ML estimates for possibly hypothetical materials (not first-principles results).

tetragonal Na4MgO3(001) surface (I-4m2) by ML-r2SCAN+rVV10 => surface energy per unit area 0.60 J m-2
orthorhombic Zn3Ni11(010) surface (Immm) by ML-r2SCAN => surface energy per unit area 2.08 J m-2
monoclinic Na3ZrNbSi3O12(11-1) surface (Cc) by ML-r2SCAN+rVV10 => surface energy per unit area 1.27 J m-2
Mg6Si2GeO12 (P1), (010) surface by ML-r2SCAN => surface energy per unit area 1.28 J m-2
hexagonal Cr2ReC(10-11) surface (P63/mmc) by ML-r2SCAN => surface energy per unit area 3.10 J m-2
tetragonal Zn6As2PI3(101) surface (I-42d) by ML-r2SCAN+rVV10 => surface energy per unit area 0.52 J m-2
orthorhombic Mg3Fe12Si3Pd5(111) surface (Pnma) by ML-r2SCAN => surface energy per unit area 1.78 J m-2
orthorhombic Ba3Sc2P4(110) surface (Pnna) by ML-r2SCAN => surface energy per unit area 0.71 J m-2